Surrogate-model predictions

Calculations on Se migration by the interstitial mechanism in Si2N2O in Cmc21 (orthorhombic, charge +2) with surrogate HSE06 yield an activation energy for migration of 0.92 eV.

With ML-r2SCAN, we obtain for Cu(i) with charge +3 in anatase TiO2 a kinetic barrier to long-range diffusion of 0.97 eV.

Calculations on Ge on interstitial sites in the +4 charge state in zinc-blende ZnS with estimated r2SCAN yield a diffusion barrier of 1.84 eV.

Calculations on I_O with a neighbouring V_O with charge +1 in GeO2 (α-quartz) with ML-predicted r2SCAN yield a kinetic barrier to long-range diffusion of 3.43 eV.

With ML-r2SCAN, we obtain for Ta_i^+1 in zinc-blende ZnTe a migration energy of 1.31 eV.

With ML-r2SCAN, we obtain for the Br_F–V_F complex [+1] in YF3 (orthorhombic) a diffusion barrier of 1.55 eV.

Calculations on migration of interstitial Mo in SiC in F-43m (3C, charge +4) with surrogate r2SCAN yield a rate-limiting migration barrier of 3.02 eV.

Calculations on vacancy-mediated vanadium diffusion on the N sublattice in WC-type TaN with ML-r²SCAN yield a migration barrier of 4.77 eV.